ordered Hf3Ti3Al0.5Ga0.5C4 (R3m, #160)
functional: ML-r²SCAN
imaginary part of the interband dielectric function at 1.25 eV: 22.6

lanthanum telluride (La7Te8) (Cmcm, #63)
functional: ML-r2SCAN+rVV10
imaginary part of the interband dielectric function at 1.25 eV: 3.34

La3Cu3Sn3Ge3Au4 (P-4, #81)
functional: ML-r²SCAN
imaginary part of the interband dielectric function at 1.25 eV: 26.1

Ca2Pd3GeSi4 (P-4m2, #115)
functional: ML-r²SCAN
imaginary part of the interband dielectric function at 1.25 eV: 23.7

PRu5As2 (Immm, #71)
functional: ML-r²SCAN
imaginary part of the interband dielectric function at 1.25 eV: 25.3

Y3Ni4Ga2 intermetallic (C2/m, #12)
functional: ML-r²SCAN
imaginary part of the interband dielectric function at 1.25 eV: 25.0

LaCrP2 (R-3m)
functional: ML-r²SCAN
imaginary part of the interband dielectric function at 1.25 eV: 15.6

praseodymium indium germanide (PrInGe2) (Pnma, #62)
functional: ML-r²SCAN
imaginary part of the interband dielectric function at 1.25 eV: 35.0

La6Ni2Au intermetallic (Immm, #71)
functional: ML-r²SCAN
imaginary part of the interband dielectric function at 1.25 eV: 38.3

ScCo6Si6 (P6/mmm)
functional: ML-r²SCAN
imaginary part of the interband dielectric function at 1.25 eV: 23.2

ruthenium copper sulfide (Ru8Cu2S) (Immm, #71)
functional: ML-r²SCAN
imaginary part of the interband dielectric function at 1.25 eV: 63

TiAtSb (P4/nmm)
functional: ML-r²SCAN
imaginary part of the interband dielectric function at 1.25 eV: 13.2